# Properties predicted by machine learning for known or invented materials

compound & theory & remark & barrier height Φ$_{Bn}$ [eV] \\
\hline
Si (001) contacted by Pd$_2$Ge, with B segregation & ML-r²SCAN with HSE06 band edges & this method failed a lab check & 0.70 \\